# A fitted model's guesses for possibly hypothetical materials (not simulated directly)

Q: What does ML-r2SCAN with HSE06 band edges give for O(i) in Ca6GeO8 (Fm-3m) (remark: further charges may be stable)?
A: The transition level above valence band (+1/0) is 1.08 eV.

Q: What does ML-r2SCAN+rVV10 with HSE06 band edges give for Sc(Ac) in AcCl3 (P63/m) (remark: further charges may be stable)?
A: The transition level above valence band (+1/0) is 1.00 eV.

Q: What does ML-HSE06 give for O vacancy in C8H12N2O3 (P-1) (remark: further charges may be stable)?
A: The transition level above valence band (+1/0) is 0.75 eV.

Task: estimate the ML-HSE06 result for F on Se's site in Cu2GaAlSe4 (I-42m) (remark: further charges may be stable).
Answer: transition level above valence band (+1/0) 0.88 eV